Machine-learning estimates, not calculations

With surrogate HSE06, we obtain for the Sc-on-Hf substitution paired with N occupying one O site at nearest-neighbour distance in monoclinic HfO2 (remark: shallow levels aren't counted) a ε(+4/+3) referenced to the valence band edge of 0.75 eV.